Output of a DFT surrogate:

[ML-HSE06 on a learned potential's paths] lithium magnesium iron fluoride LiMgFeF₆ (space group P321, No. 150), Li diffusing interstitially, ion charge: 1, path: the easiest: E_mig = 0.35 eV
[ML-HSE06 on a learned potential's paths] aluminum indium gallium arsenide Al₇In₇Ga₂As₁₆ (space group F4̄3m, No. 216), In diffusing interstitially, ion charge: 3, path: the easiest: E_mig = 0.92 eV
[ML-HSE06 on a learned potential's paths] GaS (space group P2/m), S migration by the vacancy mechanism, charge: -2, path: the easiest: E_mig = 1.10 eV
[ML-r2SCAN on a learned potential's paths] HoGG garnet, Ho vacancy migration, ion charge: 3, path: the easiest: E_mig = 2.95 eV
[ML-r2SCAN on a learned potential's paths] Cu₆ScSrBaO₇ (space group P1̄, No. 2), Cu diffusing interstitially, ion charge: 2, path: the easiest: E_mig = 0.41 eV
[ML-r2SCAN on a learned potential's paths] Y₂O₆Se (space group I4₁/acd, No. 142), Se diffusing interstitially, ion charge: 3, path: the easiest: E_mig = 0.70 eV
[ML-r2SCAN on a learned potential's paths] silver bismuth ruthenium oxide AgBi₂RuO₆ (space group R3, No. 146), Ru vacancy migration, ion charge: 3, path: the easiest: E_mig = 2.28 eV
[ML-r2SCAN on a learned potential's paths] Nb2AgC2 (space group P4/mnc), C migration by the vacancy mechanism, path: the easiest: E_mig = 2.68 eV
[ML-HSE06 on a learned potential's paths] HgMg3S4 (space group P-43m), Mg migration by the interstitial mechanism, charge: 2, path: the easiest: E_mig = 1.09 eV
[ML-r2SCAN+rVV10 on a learned potential's paths] BaS (barium monosulfide) (space group Fm3̄m, No. 225), S vacancy migration, ion charge: -2, path: the easiest: E_mig = 1.53 eV
[ML-r2SCAN on a learned potential's paths] CuSbSe₂ (copper antimony diselenide) (space group I4̄2d, No. 122), Cu diffusing interstitially, ion charge: 1, path: the easiest: E_mig = 0.17 eV
[ML-HSE06 on a learned potential's paths] Ca₂Ta₆O₂₁Te₂ (space group C2/m, No. 12), Ca vacancy migration, ion charge: 2, path: the easiest: E_mig = 2.76 eV
[ML-r2SCAN+rVV10 on a learned potential's paths] zinc gallium antimonide Zn₆GaSb₂ (space group P6̄2m, No. 189), Zn vacancy migration, path: the easiest: E_mig = 0.30 eV
[ML-r2SCAN on a learned potential's paths] W2NiB2 (space group Immm), B migration by the interstitial mechanism, path: the easiest: E_mig = 1.23 eV
[ML-r2SCAN+U on a learned potential's paths] lithium iron molybdenum oxide LiFe₃Mo₂O₈ (space group C2/m, No. 12), Fe vacancy migration, ion charge: 2, path: the easiest: E_mig = 1.08 eV
[ML-r2SCAN+rVV10 on a learned potential's paths] ordered CdS₀.₈₇₅Se₀.₁₂₅ (space group F4̄3m, No. 216), Cd vacancy migration, ion charge: 2, path: the easiest: E_mig = 0.95 eV
[ML-HSE06 on a learned potential's paths] strontium bismuth indium oxide Sr₂BiInO₆ (space group Pn3̄, No. 201), In diffusing interstitially, ion charge: 2, path: the easiest: E_mig = 0.89 eV
[ML-r2SCAN on a learned potential's paths] cobalt germanide Co₁₁Ge₅ (space group Pm3̄m, No. 221), Co vacancy migration, path: the easiest: E_mig = 1.10 eV
[ML-r2SCAN on a learned potential's paths] lanthanum cobalt germanide LaCoGe (space group P2₁3, No. 198), Co vacancy migration, path: the easiest: E_mig = 1.35 eV
[ML-HSE06 on a learned potential's paths] lithium niobate-type magnesium metagermanate, Mg diffusing interstitially, ion charge: 2, path: the easiest: E_mig = 1.74 eV
[ML-r2SCAN+rVV10 on a learned potential's paths] Eu₄Sb₂O (space group I4/mmm, No. 139), Eu diffusing interstitially, ion charge: 2, path: the easiest: E_mig = 1.32 eV
[ML-HSE06 on a learned potential's paths] CaTiO₃ (calcium titanium trioxide) (space group Imma, No. 74), O vacancy migration, ion charge: -2, path: the easiest: E_mig = 0.48 eV
[ML-HSE06 on a learned potential's paths] calcium titanium oxide CaTi₂O₄ (space group Cmcm, No. 63), Ca vacancy migration, ion charge: 2, path: the easiest: E_mig = 1.53 eV
[ML-HSE06 on a learned potential's paths] barium strontium carbide BaSrC₃ (space group P2₁/m, No. 11), C vacancy migration, path: the easiest: E_mig = 1.48 eV
[ML-r2SCAN on a learned potential's paths] Ag3Ni8Pd (space group Cm), Ni migration by the vacancy mechanism, path: the easiest: E_mig = 0.85 eV
[ML-r2SCAN on a learned potential's paths] Y₂Si₂O₇ (YPS) (space group Pmc2₁, No. 26), Y diffusing interstitially, ion charge: 3, path: the easiest: E_mig = 2.18 eV
[ML-r2SCAN on a learned potential's paths] AuCuS (space group Pnma), Au migration by the interstitial mechanism, charge: 1, path: the easiest: E_mig = 0.26 eV
[ML-HSE06 on a learned potential's paths] Ga₂InAmSe₈O₄ (space group R3, No. 146), O diffusing interstitially, ion charge: 1, path: the easiest: E_mig = 0.76 eV
[ML-r2SCAN on a learned potential's paths] Ca₇GeH₂ (space group Fm3̄m, No. 225), H vacancy migration, path: the easiest: E_mig = 1.23 eV
[ML-r2SCAN on a learned potential's paths] cubic dicalcium germanide, Ge diffusing interstitially, path: the easiest: E_mig = 1.04 eV
[ML-r2SCAN on a learned potential's paths] bismuth scandium oxide BiScO₂ (space group P6₃/mmc, No. 194), O vacancy migration, path: the easiest: E_mig = 1.48 eV
[ML-r2SCAN on a learned potential's paths] CaS₃O₁₀ (space group P2₁/c, No. 14), Ca vacancy migration, ion charge: 1, path: the easiest: E_mig = 1.94 eV